Machine-learning estimates, not calculations

estimated HSE06 gives Hf replacing a Zr atom next to a Mo_Zr substitution in monoclinic ZrO2 [P21/c] (remark: shallow levels aren't counted) a E(+2/+1) − E_VBM of 2.72 eV.
surrogate HSE06 gives one Ag atom in place of a host Ga atom paired with one Li atom in place of a host Ga atom at nearest-neighbour distance in wurtzite GaN [P63mc] (remark: shallow levels aren't counted) a (-1/-2) level measured from the valence band maximum of 1.45 eV.